Output of a DFT surrogate for materials that may not exist (not first-principles results):

[ML-RPBE] La3CTe (211) [Pm-3m]: adsorption energy of CO by RPBE = -1.95 eV
[an ML model of the study of adsorption in HSE06+D4 (starting from r2SCAN's structures)] Pd5Al2Sn (201) [Pbam]: adsorption energy of F by HSE06+D4 = -1.16 eV
[ML-RPBE] RhNi3ZnIr3 [R-3m], (11-20) surface: adsorption energy of O by RPBE = 0.16 eV
[an ML model of the study of adsorption in HSE06+D4 (starting from r2SCAN's structures)] cubic Laves phase YbAl2 (110): adsorption energy of CO by HSE06+D4 = -1.52 eV
[an ML model of the study of adsorption in HSE06 (starting from r2SCAN's structures)] Ag3Pd2 [P4/m], (121) surface: adsorption energy of H by HSE06 = -0.47 eV
[an ML model of the study of adsorption in HSE06 (starting from r2SCAN's structures)] Ni2Pt2Ge (11-20) [P3m1]: adsorption energy of S by HSE06 = -1.72 eV
[an ML model of the study of adsorption in HSE06 (starting from r2SCAN's structures)] FeCo5Ga4 (001) [P4/mmm]: adsorption energy of N by HSE06 = -0.89 eV
[ML-DFT (r2SCAN)] Pa3OsCd4 (11-2) [Pm]: adsorption energy of H by r2SCAN = -0.73 eV
[ML-RPBE] ThFeCH (211) [P42/mmc]: adsorption energy of N by RPBE = -1.37 eV
[ML-RPBE] In4Sn3 (10-14) [R-3m]: adsorption energy of OH by RPBE = 0.11 eV
[ML-RPBE] GeSe2 [I-42d], (110) surface: adsorption energy of H by RPBE = 0.35 eV
[an ML model of the study of adsorption in HSE06 (starting from r2SCAN's structures)] HfZr4N5 (001) [I4/m]: adsorption energy of H by HSE06 = -0.39 eV
[ML-DFT (r2SCAN)] ScZr2Ir3 (001) [P4/mmm]: adsorption energy of N by r2SCAN = -1.69 eV
[an ML model of the study of adsorption in HSE06+D4 (starting from r2SCAN's structures)] Zr3Mn5Be2 (100) [P4/mbm]: adsorption energy of CO by HSE06+D4 = -3.07 eV
[ML-DFT (r2SCAN)] Cd4Fe13H2Ir3Pd12 (201) [Cm]: adsorption energy of H by r2SCAN = -0.59 eV
[ML-RPBE] LaAlGe3 [I4mm], (110) surface: adsorption energy of O by RPBE = -1.05 eV